Neural-network predictions for materials that may not exist (not simulated directly).

Formula	Method	GB segregation free energy [eV]
Al host with Tc solute at T = 750 K	ML-r2SCAN	-0.27
I in Ni at 550 K	ML-r2SCAN	-1.33
Au host with Tc solute at T = 450 K	ML-r2SCAN	-0.11
Ag host with Mg solute at T = 400 K	ML-r2SCAN	-0.16
P in Al at 850 K	ML-r2SCAN	-0.56
Ni host with C solute at T = 700 K	ML-r2SCAN	-0.80
Pt host with Sc solute at T = 650 K	ML-r2SCAN	-0.14
Ga in Cu at 400 K	ML-r2SCAN	-0.23